These calculated values have been blurred a little, so none is exact

Task: estimate the approximate HSE06 result for one H atom in an interstitial position directly beside a single C atom replacing O in monoclinic HfO2 (remark: C_O–H_i(+7) may not be converged; the host may rearrange around C_O(+6); C_O(+6) may not be converged).
Answer: binding energy when E_F lies at the host's own trapped hole's level -2.2 eV

Task: estimate the approximate HSE06 result for a nearest-neighbor pair of Sc replacing a Hf atom and an Al_Hf substitution in HfZrO4 in Pc (an ordered alloy).
Answer: binding energy (positive if they attract) (Fermi level at the conduction band's bottom) 0 eV

Task: estimate the approximate HSE06 result for one Sn atom in place of a host Zn atom with a single Mg atom replacing Zn as its nearest neighbour in zincite (ZnO).
Answer: binding energy for Mg_Zn(0) + Sn_Zn(+1) → Mg_Zn–Sn_Zn(+1) 0.06 eV

Task: estimate the approximate HSE06 result for one F atom in place of a host O atom immediately neighbouring substitutional N on the O site in InGaZnO4 in P2/m (an ordered alloy).
Answer: energy lowering upon pairing, F_O(+1) + N_O(-1) → F_O–N_O(0) 0.41 eV

Task: estimate the approximate HSE06 result for B occupying one Si site with Sb substituting for Si as its nearest neighbour in SiGe, ordered as zinc blende (the real alloy is random) (remark: B_Si(-1) can rearrange into a lower defect).
Answer: neutral-state association energy 1.74 eV

Task: estimate the approximate HSE06 result for Hf on Zr's site next to La on Zr's site in monoclinic ZrO2 in P21/c (remark: the host may rearrange around La_Zr(+2)).
Answer: equilibrium binding energy at the host's own trapped hole's level -0.07 eV

Task: estimate the approximate HSE06 result for a vacancy left by a missing Ge atom in the first coordination shell of P at a site normally held by Ge in diamond-cubic Ge in Fd-3m.
Answer: charge-conserving binding energy for P_Ge(+1) + v_Ge(-2) → P_Ge–v_Ge(-1) 1.02 eV

Task: estimate the approximate HSE06 result for a complex of a magnesium atom occupying an aluminum site and zinc replacing an aluminum atom in w-AlN.
Answer: pair binding energy at total charge 0 0.39 eV

Q: What does approximate HSE06 give for the Zn_Ga-V_P complex in zinc-blende GaP (remark: v_P can rearrange into a lower defect)?
A: The binding energy associated with Zn_Ga(-1) + v_P(+1) → Zn_Ga–v_P(0) is 0.99 eV.

Task: estimate the approximate HSE06 result for a complex of Ca at a site normally held by Y and Ca on the Y sublattice at nearest-neighbour separation in bixbyite Y2O3 (remark: the host may rearrange around Ca_Y–Ca_Y(+1); the host may rearrange around Ca_Y(+1)).
Answer: complex binding energy for total charge +1 0.83 eV

Task: estimate the approximate HSE06 result for one W atom in place of a host Mo atom next to Se occupying one S site in bulk 2H-MoS2.
Answer: binding energy when E_F lies at mid-gap -0.31 eV

Task: estimate the approximate HSE06 result for the first-neighbour pair formed by Mg on the Al sublattice and Zr on the Al sublattice in corundum (Al2O3).
Answer: binding energy (positive if they attract) (Mg_Al(-1) + Zr_Al(-1) → Mg_Al–Zr_Al(-2)) -0.42 eV

Q: What does approximate HSE06 give for zirconium substituting for gallium paired with an oxygen interstitial in β-Ga2O3 in C2/m?
A: The association energy for Zr_Ga(+1) + O_i(0) → Zr_Ga–O_i(+1) is 0.42 eV.

Task: estimate the approximate HSE06 result for N occupying one O site next to the Li-on-Mg substitution in MgO in Fm-3m.
Answer: binding energy (positive if they attract) (Li_Mg(-1) + N_O(+1) → Li_Mg–N_O(0)) 1.28 eV

Task: estimate the approximate HSE06 result for one C atom in place of a host As atom immediately neighbouring the C-on-As substitution in In0.5Ga0.5As, with In and Ga in alternate (001) planes (the real alloy is mostly random).
Answer: binding energy evaluated at mid-gap 0.28 eV

Q: What does approximate HSE06 give for the N_Si-Se_Si complex in silicon?
A: The binding energy (Fermi level at mid-gap) is 2.5 eV.